ML-r2SCAN+rVV10 predicts that amorphous La94Hf6 oxide (remark: a learned potential made the glass) has a mass density of 6.4 g cm⁻³.
ML-r2SCAN+rVV10 predicts that amorphous 62SiO2-38TiO2 (mol%) (remark: a learned potential made the glass) has a mass density of 2.7 g cm⁻³.
ML-r2SCAN+rVV10 predicts that amorphous 75.4La2O3-12.3SiO2-12.3ZrO2 (mol%) (remark: a learned potential made the glass) has a mass density of 6.0 g cm⁻³.
ML-r2SCAN+rVV10 predicts that amorphous Hf51Zr23La20Mg6 oxynitride with 50% N (remark: a learned potential made the glass) has a mass density of 7.8 g cm⁻³.